ML estimates for possibly hypothetical materials (not calculations):

crystal, symmetry, system, functional, remark, result
SrNi2N2, I4/mcm, (114) surface, ML-r2SCAN, -, surface energy per unit area 0.98 J/m2
B2O3, "Aea2, no. 41", native oxygen interstitial (O_i), ML-r²SCAN with HSE06 band edges, further charges may be stable, trap level E_t − E_v (+1/0) 1.63 eV
GaSb/In0.1875Al0.5Ga0.3125As0.3125Sb0.6875 heterojunction (substrate: GaAs(001)), -, -, ML-HSE06 with spin–orbit coupling, this method failed a lab check, conduction band offset E_c(In0.1875Al0.5Ga0.3125As0.3125Sb0.6875) − E_c(GaSb) -0.03 eV
Ca3Y4O9, "R3, no. 146", -, ML-r2SCAN, -, bulk modulus B 122 GPa
orthorhombic Ca3VN3(100) with an orthorhombic Ru2Si(010) overlayer, -, -, ML-r²SCAN+rVV10, this method failed a lab check, work of separation per unit area 1.59 J/m2
a-Ta0.31Hf0.29Ti0.2K0.2O1.855, -, -, ML-r²SCAN+rVV10, a learned potential made the glass, tensile modulus 86 GPa
Rb2TeO3, "P321, no. 150", -, ML-r²SCAN+rVV10, without LO-TO splitting, top zone-centre optical mode 774 cm^-1
Ba2HoTaO6, "P21/c, no. 14", tungsten incorporated on the tantalum sublattice (W_Ta), ML-r²SCAN with HSE06 band edges, further charges may be stable; 4f levels left out, trap level E_t − E_v (0/−1) 4.34 eV